Values estimated by a neural network for materials that may not exist (not calculations)

[ML-r2SCAN+rVV10] ordered AgLaTe1.5S0.5 (C2): rigidity modulus = 21.7 GPa
[ML-HSE06] Dy2ZnS4 (Pnma), Na-for-Zn substitution (remark: further charges may be stable; 4f levels left out): (-1/0) defect level above the top of the valence band = 0.24 eV